Estimates, from a fitted model

ML-estimated incompressibility [GPa]
SnTeO4 | 47.1
Cr4CeP12 | 119
Fe0.585In2.34Ca0.081Mg0.069Al1.9Si3O12 | 147
Cd0.71Mn0.29Te | 38.4
NdSiAu | 101
CaNd2O4 | 113
Ti4Zn3BaO12 | 161
TlAsH2O3 | 20.0